Estimates for ideal, clean interfaces

## HfSiS (001) with a DyH$_2$ (110) overlayer
surrogate r2SCAN+rVV10 results
work of separation: 1 J/m²